Estimated by a model fitted to DFT

{"formula": "zinc-blende GaAs", "sg": "F-43m", "case": "Ta on Ga's site next to interstitial Li", "xc": "ML-predicted HSE", "remark": "shallow levels aren't counted", "(+/2+) level's depth below the conduction band minimum [eV]": 0.81}
{"formula": "beta-silicon nitride", "case": "Nb-Zr pair (Nb_Si–Zr_Si)", "xc": "ML-predicted HSE", "remark": "shallow levels aren't counted", "(-/0) level's depth below the conduction band minimum [eV]": 1.93}